Surrogate-model predictions

[surrogate r²SCAN+rVV10] Nb6C5(021)/Zr(10-10): work of separation = 4.5 J/m²
[surrogate r²SCAN+rVV10] YCuO2(10-10)/K2PtS2(001): work of separation = 0.4 J/m²
[surrogate r²SCAN+rVV10] Ibam SiS2(010) on Fd-3m MgIn2S4(100): work of separation = 0.2 J/m²
[surrogate r²SCAN+rVV10] Pm-3m LaZn(110) on P42/mnm Ti2N(210): work of separation = 2.4 J/m²
[surrogate r²SCAN+rVV10] Fm-3m HfC(100) on C2/m NbSb2(20-1): work of separation = 1.1 J/m²
[surrogate r²SCAN+rVV10] HfGeO4(112)/Ba2ZnAs2(010): work of separation = 1.1 J/m²
[surrogate r²SCAN+rVV10] ZrS(001)/hexagonal ZnS(10-10) (remark: this method failed a lab check: work of separation): work of separation = 0.5 J/m²
[surrogate r²SCAN+rVV10] YPd3(100)/VP(10-10): work of separation = 3.1 J/m²